Surrogate-model predictions for real and hypothetical materials.

Task: estimate the ML-r²SCAN result for an Ag3Bi/amorphous Al2O3 gate stack, interfacial oxygen 4.5 nm⁻² (remark: a learned potential made the glass).
Answer: unrelaxed work of separation 2.18 J/m²

Q: What does ML-r²SCAN give for an Ir3Zn/amorphous Al2O3 gate stack, interfacial oxygen 7 nm⁻² (remark: a learned potential made the glass)?
A: The unrelaxed work of separation is 2.13 J/m².

Task: estimate the ML-r²SCAN result for an AuV/amorphous Al2O3 gate stack (remark: a learned potential made the glass).
Answer: unrelaxed work of separation 1.10 J/m²

Task: estimate the ML-r²SCAN result for crystalline V3Ag on amorphous Al2O3 (remark: a learned potential made the glass).
Answer: unrelaxed work of separation 2.66 J/m²

Q: What does ML-r²SCAN give for GaMn on amorphous SiO2 (remark: a learned potential made the glass)?
A: The unrelaxed work of separation is 0.09 J/m².

Q: What does ML-r²SCAN give for a BaY/amorphous HfO2 gate stack, interfacial oxygen 4.5 nm⁻² (remark: a learned potential made the glass)?
A: The unrelaxed work of separation is 3.14 J/m².

Q: What does ML-r²SCAN give for an AgAu/amorphous ZrO2 gate stack (remark: a learned potential made the glass)?
A: The unrelaxed work of separation is 0.57 J/m².

Q: What does ML-r²SCAN give for a Hf3Sr/amorphous ZrO2 gate stack (remark: a learned potential made the glass)?
A: The unrelaxed work of separation is 3.21 J/m².

Q: What does ML-r²SCAN give for a crystalline MoNi/amorphous Al2O3 gate stack, interfacial oxygen 4.5 nm⁻² (remark: a learned potential made the glass)?
A: The unrelaxed work of separation is 2.11 J/m².

Q: What does ML-r²SCAN give for a largely disordered Mg3Sn/amorphous HfO2 gate stack, interfacial oxygen 2 nm⁻² (remark: a learned potential made the glass)?
A: The unrelaxed work of separation is 2.90 J/m².

Q: What does ML-r²SCAN give for a crystalline Ta3ZrC4/amorphous ZrO2 gate stack (remark: a learned potential made the glass)?
A: The unrelaxed work of separation is 2.07 J/m².

Task: estimate the ML-r²SCAN result for a Rh3Al/amorphous HfSiO4 gate stack (remark: a learned potential made the glass).
Answer: unrelaxed work of separation 1.18 J/m²